Neural-network predictions for possibly hypothetical materials (not calculations)

Within ML-r2SCAN+rVV10, amorphous 80SnO₂–11.1P₂O₅–8.9ZnO (mol%) (remark: a learned potential made the glass) is found to have a volumetric mass density of 5.60 g/cm³.
Within ML-r2SCAN+rVV10, amorphous 50.7SnO₂–20.9Al₂O₃–15.7In₂O₃–12.7Ga₂O₃ (mol%) (remark: a learned potential made the glass) is found to have a volumetric mass density of 5.68 g/cm³.
Within ML-r2SCAN+rVV10, amorphous As₂₀Sn₁₂Se₆₂S₆ (remark: a learned potential made the glass) is found to have a volumetric mass density of 4.48 g/cm³.
Within ML-r2SCAN+rVV10, amorphous La37Ta24Hf20Te19 oxide (remark: a learned potential made the glass) is found to have a volumetric mass density of 7.01 g/cm³.
Within ML-r2SCAN+rVV10, amorphous La₃Te₉₄Ga₃ (remark: a learned potential made the glass) is found to have a volumetric mass density of 5.73 g/cm³.
amorphous Sb31S46Te23 was studied in ML-r2SCAN+rVV10 (remark: a learned potential made the glass), where its volumetric mass density equals 4.59 g/cm³.
Within ML-r²SCAN, amorphous Fe₅₁B₃₆Co₁₃ (remark: a learned potential made the glass) is found to have a volumetric mass density of 7.18 g/cm³.
amorphous Mo76Al12B12 oxynitride with 42% N was studied in ML-r2SCAN+rVV10 (remark: a learned potential made the glass), where its volumetric mass density equals 5.22 g/cm³.